Rough figures, taken from calculations and perturbed at random

Q: What does approximate HSE06 give for the C_N-Ga_Al complex in wurtzite AlN?
A: The transition level above valence band (0/-1) is 1.57 eV.

Q: What does approximate HSE06 give for one Al atom in place of a host Si atom directly beside P substituting for Si in Si2N2O (Cmc21)?
A: The binding energy (positive if they attract) (Al_Si(-1) + P_Si(-1) → Al_Si–P_Si(-2)) is -0.39 eV.

Q: What does approximate HSE06 give for the B_C-Ge_Si complex in 4H-SiC?
A: The stabilization energy of the pair in B_C(-1) + Ge_Si(0) → B_C–Ge_Si(-1) is 0.05 eV.

Q: What does approximate HSE06 give for Hf at a site normally held by In as a nearest neighbour of substitutional W on the In site in crystalline InGaZnO4, with Ga and Zn ordered in rows?
A: The binding energy for E_F pinned at the conduction band's bottom is 0.27 eV.

Q: What does approximate HSE06 give for the Al_Si-C_O complex in alpha-quartz SiO2 (P3221) (remark: Al_Si–C_O(+3) may not be converged)?
A: The fixed-charge binding energy for Al_Si(+1) + C_O(+2) → Al_Si–C_O(+3) is 5.11 eV.

Task: estimate the approximate HSE06 result for Si on Hf's site next to W on Hf's site in monoclinic HfO2.
Answer: binding energy (positive if they attract) (Si_Hf(-1) + W_Hf(0) → Si_Hf–W_Hf(-1)) 0.12 eV

Q: What does approximate HSE06 give for a nearest-neighbor pair of substitutional Sn on the Ga sublattice and Sn on the Ga site in beta-Ga2O3 (C2/m)?
A: The binding energy (positive if they attract) (Sn_Ga(+1) + Sn_Ga(+1) → Sn_Ga–Sn_Ga(+2)) is -0.6 eV.

Task: estimate the approximate HSE06 result for substitutional Al on the Zr site and Mg occupying one Zr site on neighbouring sites in monoclinic ZrO2 (remark: the host may rearrange around Al_Zr–Mg_Zr(-1)).
Answer: energy of the -1/-3 transition above the valence band top 2.3 eV